Estimated by a model fitted to DFT

[ML-predicted r2SCAN+rVV10] PtGe(001)/cubic C(110) (remark: this method failed a lab check: work of separation): work of separation W_sep = 2.9 J m-2
[ML-predicted r2SCAN+rVV10] Ni(001)/Si-terminated Mo5Si3(110) interface (remark: this method has passed no lab check, and failed one on pairs that react): work of separation W_sep = 4.6 J m-2
[ML-predicted r2SCAN+rVV10] Au(110)/CsAuCl3(112) (remark: this method failed a lab check: work of separation): work of separation W_sep = 0.7 J m-2
[ML-predicted r2SCAN+rVV10] PrHg(100)/ε-GaSe(0001) (remark: this method failed a lab check: work of separation): work of separation W_sep = 1.5 J m-2
[ML-predicted r2SCAN+rVV10] HfRu(110)/Cu2GeS3(010) (remark: this method failed a lab check: work of separation): work of separation W_sep = 2.8 J m-2
[ML-predicted r2SCAN+rVV10] Zr2Ni(110)/HfTe2(0001): work of separation W_sep = 1.7 J m-2
[ML-predicted r2SCAN+rVV10] Al(100)/CuAlTe2(001) (remark: this method failed a lab check: work of separation): work of separation W_sep = 0.9 J m-2
[ML-predicted r2SCAN+rVV10] Im-3m W(110) on Fm-3m ScSe(100): work of separation W_sep = 2.1 J m-2
[ML-predicted r2SCAN+rVV10] trigonal Pr2O3(0001)/RbSmO2(10-11): work of separation W_sep = 0.7 J m-2
[ML-predicted r2SCAN+rVV10] PtGe2(110)/HoS(100): work of separation W_sep = 1.4 J m-2
[ML-predicted r2SCAN+rVV10] Li(110)/Ta2C(01−12) interface (remark: this method has passed no lab check, and failed one on pairs that react): work of separation W_sep = 2.3 J m-2
[ML-predicted r2SCAN+rVV10] P6/mmm YSi2(10-11) on P-6m2 MoC(10-10): work of separation W_sep = 2.8 J m-2
[ML-predicted r2SCAN+rVV10] Nb(110)/NiGe(111) interface (remark: this method has passed no lab check, and failed one on pairs that react): work of separation W_sep = 3.7 J m-2
[ML-predicted r2SCAN+rVV10] Cu3Al(001)/YZn(110): work of separation W_sep = 2.8 J m-2
[ML-predicted r2SCAN+rVV10] rhombohedral LaAlO3(01-12)/SrS(100): work of separation W_sep = 0.7 J m-2
[ML-predicted r2SCAN+rVV10] ScPt3(111)/InGaN2(010) [wurtzite (10-10)] (remark: this method failed a lab check: work of separation): work of separation W_sep = 2.6 J m-2
[ML-predicted r2SCAN+rVV10] K2O(110)/TiO2(101) [I4_1/amd]: work of separation W_sep = 1.1 J m-2
[ML-predicted r2SCAN+rVV10] Fm-3m Co2MnGa(100) on Pbca ZnSb(100) (remark: this method failed a lab check: work of separation): work of separation W_sep = 2.5 J m-2
[ML-predicted r2SCAN+rVV10] Cu(100)/Hf3Ge2(100): work of separation W_sep = 3.3 J m-2
[ML-predicted r2SCAN+rVV10] Tm2O2S(01-11)/KLaO2(10-14): work of separation W_sep = 0.9 J m-2
[ML-predicted r2SCAN+rVV10] P-6m2 NbN(10-11) on C2/m BiS2(110) (remark: this method failed a lab check: work of separation): work of separation W_sep = 3.5 J m-2
[ML-predicted r2SCAN+rVV10] V3Sb(110)/Ti2Se(100): work of separation W_sep = 4.3 J m-2
[ML-predicted r2SCAN+rVV10] Pd7Se4(010)/Na2Te(110) (remark: this method failed a lab check: work of separation): work of separation W_sep = 1.1 J m-2
[ML-predicted r2SCAN+rVV10] Ta2N(11-2-1)/Li(110): work of separation W_sep = 2.3 J m-2
[ML-predicted r2SCAN+rVV10] Ni(111) on ZnWO4(010) (wolframite structure) (remark: this method failed a lab check: a work of adhesion's change between two substrates): work of separation W_sep = 1.2 J m-2
[ML-predicted r2SCAN+rVV10] I4/mcm Co2B(110) on P-3m1 TiSe2(0001): work of separation W_sep = 1.8 J m-2
[ML-predicted r2SCAN+rVV10] P63/mmc MoS2(0001) on Pnma ThS2(001): work of separation W_sep = 0.4 J m-2
[ML-predicted r2SCAN+rVV10] ThRh3(110)/FeAl3Si2(001): work of separation W_sep = 5 J m-2
[ML-predicted r2SCAN+rVV10] Ag2BaSnSe4(001)/LiCl(100): work of separation W_sep = 0.3 J m-2
[ML-predicted r2SCAN+rVV10] AgMg(110) on Ti2N(111) (anti-rutile structure) (remark: this method has passed no lab check, and failed one on pairs that react): work of separation W_sep = 2.1 J m-2
[ML-predicted r2SCAN+rVV10] RhSi(110)/Zr5Al3C(10-10): work of separation W_sep = 3.5 J m-2
[ML-predicted r2SCAN+rVV10] TiAl(101)/ReO3(110) interface (remark: this method has passed no lab check, and failed one on pairs that react): work of separation W_sep = 2.8 J m-2